Machine-learning estimates, not calculations

With ML-estimated r2SCAN+rVV10, we obtain for the Mg(0001)–La2O3(0001) interface (remark: this method failed a lab check: a work of adhesion's change between two substrates) a work of separation of 0.63 J/m2.
Calculations on the Ni(001)–NiSi(011) interface with ML-estimated r2SCAN+rVV10 (remark: this method has passed no lab check, and failed one on pairs that react) yield a work of separation of 4.07 J/m2.